These calculated values have been blurred a little, so none is exact

Formula; Symmetry; System; Theory; 0/-1 thermodynamic level (from VBM) [eV]
HfO2; Pca21; Al on Hf's site; approximate HSE06; 1.13